Estimated by a model fitted to DFT

1. hexagonal lanthanum oxide (P3̄m1), V_O-mediated C_O diffusion, q = -2: estimated DFT (r2SCAN) migration barrier 2.13 eV
2. fcc silver (Fm3̄m), V_Ag-mediated Ba_Ag diffusion: ML-estimated DFT (r2SCAN) migration barrier 1.16 eV
3. rock salt titanium carbide (Fm3̄m), V_C-mediated Br_C diffusion: estimated DFT (r2SCAN) migration barrier 4.01 eV
4. SiC (P63mc), Cu migration by the interstitial mechanism, 4H, charge 0: ML-predicted DFT (r2SCAN) migration barrier 1.21 eV
5. zinc blende gallium phosphide (F4̄3m), V_Ga-mediated Nb_Ga diffusion, q = -1: ML-predicted DFT (r2SCAN) migration barrier 2.26 eV
6. fluorite-type calcium fluoride (Fm3̄m), diffusion of interstitial S, q = 0: surrogate DFT (r2SCAN) migration barrier 0.64 eV
7. zinc blende gallium antimonide (F4̄3m), diffusion of interstitial Br, q = -1: ML-estimated DFT (r2SCAN) migration barrier 1 eV
8. wurtzite beryllium oxide (P6₃mc), V_O-mediated S_O diffusion, q = -2: ML-DFT (r2SCAN) migration barrier 5.64 eV
9. ZnO (P63mc), B migration by the interstitial mechanism, wurtzite, charge +1: ML-predicted DFT (r2SCAN) migration barrier 1.11 eV
10. Y3Al5O12 (Ia-3d), Mo migration by the interstitial mechanism, garnet, charge +3: estimated DFT (r2SCAN) migration barrier 1.49 eV
11. diamond-cubic germanium (Fd3̄m), V_Ge-mediated Ni_Ge diffusion, q = 0: surrogate DFT (r2SCAN) migration barrier 1.09 eV
12. zinc blende ZnS (F4̄3m), diffusion of interstitial F, q = +1: estimated DFT (r2SCAN) migration barrier 1.36 eV